Estimated by a model fitted to DFT

{"formula": "matlockite-structured LaOCl(001)–Ce(001) interface", "xc": "ML-estimated r2SCAN+rVV10", "remark": "this method failed a lab check: a work of adhesion's change between two substrates", "interfacial work of separation [J m-2]": 0.77}
{"formula": "C2/m TiO(201) with an I41/amd Mo2N(001) overlayer", "xc": "ML-estimated r2SCAN+rVV10", "interfacial work of separation [J m-2]": 2.94}
{"formula": "P6/mmm ScB2(10-11) with a Fm-3m ScSb(100) overlayer", "xc": "ML-estimated r2SCAN+rVV10", "interfacial work of separation [J m-2]": 1.74}
{"formula": "R-3m PtTe(0001) with a Pnnm Ti2Se(010) overlayer", "xc": "ML-estimated r2SCAN+rVV10", "interfacial work of separation [J m-2]": 1.65}